the IrSn/c-BN(001) interface was studied in ML-DFT (r2SCAN), where its interface energy equals 4.63 J m⁻².
Within ML-DFT (r2SCAN), the ScSi/AlGaN<sub>2</sub>(0001) interface is found to have an interface energy of -0.30 J m⁻².
Within ML-DFT (r2SCAN), the Co/CdZnTe<sub>2</sub>(110) interface is found to have an interface energy of 1.98 J m⁻².
FeGe on AlAs(001) was studied in ML-DFT (r2SCAN), where its interface energy equals 1.67 J m⁻².
the ErSi/CdZnTe<sub>2</sub>(001) interface was studied in ML-DFT (r2SCAN), where its interface energy equals -0.12 J m⁻².
Within ML-DFT (r2SCAN), the Pd<sub>3</sub>Pb/H-terminated diamond(001) interface is found to have an interface energy of 1.17 J m⁻².
Within ML-DFT (r2SCAN), the Hf<sub>2</sub>Si/Cd<sub>2</sub>SeTe(001) interface is found to have an interface energy of 0.31 J m⁻².
Within ML-DFT (r2SCAN), the CuGa<sub>2</sub>/Si(111) interface, with O segregation is found to have an interface energy of -0.52 J m⁻².
Within ML-DFT (r2SCAN), the NiBi<sub>2</sub>/ZnSe(110) interface is found to have an interface energy of 0.50 J m⁻².
Within ML-DFT (r2SCAN), the WNi<sub>4</sub>/Si(111) interface is found to have an interface energy of -0.75 J m⁻².
Within ML-DFT (r2SCAN), the YIn<sub>3</sub>/Cd<sub>2</sub>SeTe(110) interface is found to have an interface energy of -0.18 J m⁻².
the Nb<sub>3</sub>Sn/Si(001) interface, with Al segregation was studied in ML-DFT (r2SCAN), where its interface energy equals 0.59 J m⁻².
Within ML-DFT (r2SCAN), Gd on AlGaN2(10-10) is found to have an interface energy of -2.09 J m⁻².
the Lu<sub>5</sub>Si<sub>3</sub>/AlP(110) interface was studied in ML-DFT (r2SCAN), where its interface energy equals 0.10 J m⁻².
Within ML-DFT (r2SCAN), ScNiGa2 on Ge(001) is found to have an interface energy of 0.62 J m⁻².
Within ML-DFT (r2SCAN), ZrB2 on GaN(0001) is found to have an interface energy of 0.37 J m⁻².
Within ML-DFT (r2SCAN), the Pd<sub>3</sub>B/BP(001) interface is found to have an interface energy of 0.82 J m⁻².
the PdCoO<sub>2</sub>/SiGe(001) interface was studied in ML-DFT (r2SCAN), where its interface energy equals -3.92 J m⁻².
Within ML-DFT (r2SCAN), NiAs on 6H-SiC(0001) is found to have an interface energy of 1.51 J m⁻².
Within ML-DFT (r2SCAN), the TaNi<sub>2</sub>Ga/SiGe(001) interface is found to have an interface energy of 0.64 J m⁻².
Within ML-DFT (r2SCAN), VZn3 on β-Ga2O3(100) is found to have an interface energy of 1.16 J m⁻².
Within ML-DFT (r2SCAN), the Nb<sub>3</sub>In/Ga<sub>2</sub>AsSb(001) interface is found to have an interface energy of 0.41 J m⁻².
Within ML-DFT (r2SCAN), the Ni<sub>5</sub>Ga<sub>3</sub>/3C-SiC(110) interface is found to have an interface energy of 1.91 J m⁻².
Within ML-DFT (r2SCAN), the Ta<sub>3</sub>Sn/AlGaAs<sub>2</sub>(110) interface is found to have an interface energy of 0.93 J m⁻².